Machine-learning estimates for possibly hypothetical materials (not simulated directly):

We ran ML-DFT-r2SCAN on SbRh2In5 [Immm, no. 71] and found that its density of states at the Fermi energy is 0.393 per eV per atom. When GaPd6Sr2 [C2/m, no. 12] is calculated with ML-DFT-r2SCAN, the density of states at the Fermi energy is 0.274 per eV per atom. When Ni5Rh6Pt [Cmmm] is calculated with ML-DFT-r2SCAN, the density of states at the Fermi energy is 1.02 per eV per atom. When SnPt3La2Si4 [P-4m2, no. 115] is calculated with ML-DFT-r2SCAN, the density of states at the Fermi energy is 0.293 per eV per atom. We ran ML-DFT-r2SCAN on SnAu2Eu5 [I4/mcm, no. 140] and found that its density of states at the Fermi energy is 0.89 per eV per atom. We ran ML-DFT-r2SCAN on Al3MnZrSc [R3m, no. 160] and found that its density of states at the Fermi energy is 0.567 per eV per atom. We ran ML-DFT-r2SCAN on Pd6PtBi [P4/mmm] and found that its density of states at the Fermi energy is 0.91 per eV per atom. We ran ML-DFT-r2SCAN on KNb5N13 [Pbcm] and found that its density of states at the Fermi energy is 0.197 per eV per atom.